Task: estimate the ML-r2SCAN+rVV10 result for Ag and P on each other's sites in KAg16Cu7P8S32 (space group I-4) (charge: 0).
Answer: site-exchange energy for two neighboring atoms 2.6 eV

Task: estimate the ML-r2SCAN result for the Ga–W antisite pair in WGa₅ intermetallic (space group P6₃22, hexagonal) (charge: 0).
Answer: site-exchange energy for two neighboring atoms 2.4 eV

Q: What does ML-r2SCAN give for the S–Tb antisite pair in barium terbium silver sulfide (BaTbAgS₃) (space group C2/m, monoclinic) (charge: 0)?
A: The site-exchange energy for two neighboring atoms is 5.9 eV.

Task: estimate the ML-r2SCAN result for the Mg–P antisite pair in magnesium phosphide (MgP₂) (space group C2/c, monoclinic) (charge: 0).
Answer: site-exchange energy for two neighboring atoms 3.0 eV